Estimates for ideal, clean interfaces

At the ML-r2SCAN+rVV10 level, the Pm3̄m TiIr₃(111)/R3̄m Ba₃P₂O₈(0001) interface (remark: this method failed a lab check: work of separation) shows an ideal work of separation (W_sep) of 0.76 J/m^2.
According to ML-r2SCAN+rVV10, Pnma SrNbO3(010) on Im-3m W(100) has an ideal work of separation (W_sep) of 3.19 J/m^2.
According to ML-r2SCAN+rVV10, the Cmcm ZrGe₂(021)/Pnma Co₂Si(101) interface has an ideal work of separation (W_sep) of 3.4 J/m^2.
According to ML-r2SCAN+rVV10, C2/m TiO(001) on P-3m1 CaMg2Sb2(0001) (remark: this method failed a lab check: work of separation) has an ideal work of separation (W_sep) of 1.16 J/m^2.